Within ML-DFT-r2SCAN, LaAg4Ga2 (space group Cmmm, #65) is found to have a states at Fermi level with spin-orbit coupling of 0.441 per eV per atom.
Within ML-r2SCAN+rVV10, amorphous Li13Te27Se33S27 (remark: a learned potential made the glass) is found to have a mean coordination of 2.6.
Within ML-HSE06+SOC, an AlSb/GaSb0.4375As0.5625 heterostructure, pseudomorphic on In0.045Ga0.955As(001) is found to have a predicted second layer's gap of 0.86 eV.
NaTbAs2S6 (space group P-1, #2) was studied in ML-r2SCAN shifted to the HSE06 gap, where its refractive index at 589 nm equals 2.60.